Estimates, from a fitted model

For each compound: ML-estimated C11 [GPa]; ML-estimated formation enthalpy [eV atom⁻¹]; ML-estimated shear modulus G [GPa]; ML-estimated incompressibility [GPa]
MnAg = 116, 0.02, 35.9, 83
Y0.6Er0.4 = 77, -0.08, 25.4, 42.6
Ge7Mo3 = 299, -0.15, 123, 163
K0.99Cs0.01BO2 = 66, -2.54, 14.5, 34.1
Zr0.01Pt0.99 = 340, -0.01, 63, 289
F2 = 6.3, -0.22, 3.52, 4.01
Yb2Si8Ru7 = 295, -0.71, 84, 187
Mn3Ga7PS16 = 65, -0.89, 23.1, 46.7
Mn0.9Fe0.1Ag = 123, 0.06, 36.9, 86
Ge0.85Sn0.15 = 115, 0.02, 42.1, 71
Fe0.68Ni0.32 = 142, -0.01, 55, 118
SrCl1.98Br0.02 (Fm-3m) = 69, -2.88, 14.9, 34.8
MgAs (P6_3/mmc) = 95, -0.59, 30.1, 52
ZnS3O7 = 48.4, -1.36, 12.5, 20.1
BaSmCoCuO5 = 238, -2.34, 64, 111
Yb4Si3 (I-43d) = 122, -0.70, 34.5, 68